Estimates for ideal, clean interfaces

| formula | method | remark | result |
|---|---|---|---|
| TaN (10-11) (P-6m2) deposited on trigonal CaZn2As2 (0001) | ML-predicted r2SCAN+rVV10 | this method failed a lab check: work of separation | work of separation (WoS) 2.35 J/m² |
| Au (001)/VB (101) stack | ML-predicted r2SCAN+rVV10 | this method has passed no lab check, and failed one on pairs that react | interfacial cleavage energy 2.9 J/m² |